## amorphous La39P37Mg24 oxynitride with 8% N
ML-r²SCAN+rVV10 results
remark: a learned potential made the glass
formation energy: -3.09 eV/atom

## a-Ge–As–Se (26 at.% Ge, 28 at.% As and 46 at.% Se)
ML-r²SCAN+rVV10 results
remark: a learned potential made the glass
formation energy: -0.08 eV/atom

## a-In–Te–Se (13 at.% In, 55 at.% Te and 32 at.% Se)
ML-r²SCAN+rVV10 results
remark: a learned potential made the glass
formation energy: -0.08 eV/atom

## Mo–Hf–Ti metallic glass (53 at.% Mo, 35 at.% Hf and 12 at.% Ti)
ML-DFT-r2SCAN results
remark: a learned potential made the glass
formation energy: 0.14 eV/atom

## a-Zr–B (27 at.% Zr and 73 at.% B)
ML-DFT-r2SCAN results
remark: a learned potential made the glass
formation energy: -0.47 eV/atom

## a-Ge–Sb–Se (13 at.% Ge, 27 at.% Sb and 60 at.% Se)
ML-r²SCAN+rVV10 results
remark: a learned potential made the glass
formation energy: -0.18 eV/atom

## amorphous Hf50Ni27Y23 oxide
ML-r²SCAN+rVV10 results
remark: a learned potential made the glass
formation energy: -3.41 eV/atom

## Fe–Hf–Ni metallic glass (69 at.% Fe, 18 at.% Hf and 13 at.% Ni)
ML-DFT-r2SCAN results
remark: a learned potential made the glass
formation energy: 0.01 eV/atom

## a-GeAlBiOx (Ge:Al:Bi = 56:36:8)
ML-r²SCAN+rVV10 results
remark: a learned potential made the glass
formation energy: -2.18 eV/atom

## a-Al–Ta–B–N (71 at.% Al, 13 at.% Ta, 10 at.% B and 6 at.% N)
ML-DFT-r2SCAN results
remark: a learned potential made the glass
formation energy: -0.07 eV/atom

## Zr–Ir–Ni–Ta metallic glass (36 at.% Zr, 27 at.% Ir, 19 at.% Ni and 18 at.% Ta)
ML-DFT-r2SCAN results
remark: a learned potential made the glass
formation energy: -0.46 eV/atom

## Fe–Ni–B–P metallic glass (74 at.% Fe, 14 at.% Ni, 8 at.% B and 4 at.% P)
ML-DFT-r2SCAN results
remark: a learned potential made the glass
formation energy: 0.03 eV/atom

## amorphous Ca65Bi26W9
ML-DFT-r2SCAN results
remark: a learned potential made the glass
formation energy: -0.23 eV/atom

## amorphous H37C36N23O4 at 2.290 g/cm³
ML-r²SCAN+rVV10 results
remark: a learned potential made the glass
formation energy: -0.23 eV/atom

## a-Ge–Sb–Te (8 at.% Ge, 27 at.% Sb and 65 at.% Te)
ML-r²SCAN+rVV10 results
remark: a learned potential made the glass
formation energy: 0.02 eV/atom

## a-InS (atomic ratio In:S = 90:10)
ML-r²SCAN+rVV10 results
remark: a learned potential made the glass
formation energy: -0.08 eV/atom